Approximate values from a learned model for known or invented materials.

When Rh2ZrS (rhodium zirconium sulfide) (space group Cmcm) is calculated with ML-DFT-r2SCAN, the E_coh per atom is 5.9 eV per atom.

We ran ML-DFT-r2SCAN on Ca2IrO4 (space group Pbca) and found that its E_coh per atom is 5.5 eV per atom.